Machine-learning estimates, not calculations

Q: What does ML-HSE06 give for the Al_Hf-P_O complex in monoclinic HfO2 (space group P21/c) (remark: shallow levels aren't counted)?
A: The (+6/+4) level measured from the valence band maximum is 1.21 eV.

Q: What does ML-predicted HSE06 give for In on the La sublattice directly beside an extra Cu atom between lattice sites in hexagonal La2O3?
A: The binding energy of the -2 complex is 0.66 eV.

Q: What does ML-HSE06 give for substitutional Ge on the Zr site with Si occupying one Zr site as its nearest neighbour in monoclinic ZrO2 (space group P21/c) (remark: shallow levels aren't counted)?
A: The location of ε(-3/-4) above the valence band edge is 5.2 eV.

Task: estimate the surrogate r2SCAN result for N hopping via vacancies in GeO2 (space group P3121) (α-quartz, on O's site, paired with a vacancy of O, charge +3).
Answer: long-range migration barrier 2.52 eV

Task: estimate the ML-estimated HSE06 result for La on Sn's site next to Na on Sn's site in rutile SnO2 (space group P42/mnm).
Answer: binding energy (positive if they attract) (La_Sn(-1) + Na_Sn(0) → La_Sn–Na_Sn(-1)) 1.43 eV

Q: What does ML-HSE06 give for phosphorus on the germanium site beside nickel on the germanium site in germanium (remark: shallow levels aren't counted)?
A: The +1/-1 level relative to the VBM is 0.13 eV.

Task: estimate the surrogate HSE06 result for the Be_i defect and the P_Si substitutional defect on neighbouring sites in quartz (SiO2) (space group P3221).
Answer: binding energy (positive if they attract) (Fermi level at mid-gap) 0.17 eV

Task: estimate the ML-predicted HSE06 result for the first-neighbour pair formed by the Ga-on-Be substitution and a vacant Be site in wurtzite BeO (space group P63mc) (remark: shallow levels aren't counted).
Answer: -1/-3 thermodynamic level below the CBM 1.19 eV